Y6Mn6Al2SnPd3 (space group I4/mmm, tetragonal) | ML-r2SCAN | absorption of a small sphere in water (700 to 1350 nm): 5.57 μm²/μm³